# Output of a DFT surrogate for known or invented materials (not calculations)

We ran ML-r2SCAN+U on FeMg$_2$PO$_6$ (#146) (at 300 kelvin) and found that its lattice thermal conductivity along [001] is 11.0 W m⁻¹ K⁻¹.
When praseodymium indate perovskite (at 300 kelvin) is calculated with ML-DFT-r2SCAN, the lattice thermal conductivity along [001] is 3.6 W m⁻¹ K⁻¹.
When barium digermanate (BaGe$_2$O$_5$) (#64) (at 300 kelvin) is calculated with ML-DFT-r2SCAN, the lattice thermal conductivity along [001] is 2.63 W m⁻¹ K⁻¹.
We ran ML-r2SCAN+U on Ni$_4$BeO$_5$ (#12) (at 300 kelvin) and found that its lattice thermal conductivity along [001] is 20.8 W m⁻¹ K⁻¹.
When YBiSe3 (R3m) (at 300 K) is calculated with ML-r2SCAN+rVV10, the lattice thermal conductivity along [001] is 1.17 W m⁻¹ K⁻¹.
When HoMoO4F (P2_1/c, no. 14) (at 300 K) is calculated with ML-DFT-r2SCAN, the lattice thermal conductivity along [001] is 2.77 W m⁻¹ K⁻¹.
When NaCsO (#129) (at 300 kelvin) is calculated with ML-DFT-r2SCAN, the lattice thermal conductivity along [001] is 0.96 W m⁻¹ K⁻¹.
We ran ML-DFT-r2SCAN on Nb$_6$Sr$_3$P$_2$O$_{22}$ (#140) (at 300 kelvin) and found that its lattice thermal conductivity along [001] is 1.86 W m⁻¹ K⁻¹.
When Sn$_2$S$_5$ (#9) (at 300 kelvin) is calculated with ML-r2SCAN+rVV10, the lattice thermal conductivity along [001] is 0.72 W m⁻¹ K⁻¹.
When Ag$_3$Tl$_2$Li$_3$S$_4$ (#6) (at 300 kelvin) is calculated with ML-r2SCAN+rVV10, the lattice thermal conductivity along [001] is 0.44 W m⁻¹ K⁻¹.
When CdCu$_2$GeSe$_2$S$_2$ (#42) (at 300 kelvin) is calculated with ML-DFT-r2SCAN, the lattice thermal conductivity along [001] is 3.7 W m⁻¹ K⁻¹.
We ran ML-DFT-r2SCAN on TmAlO2Te (Cmc21) (at 300 K) and found that its lattice thermal conductivity along [001] is 7.7 W m⁻¹ K⁻¹.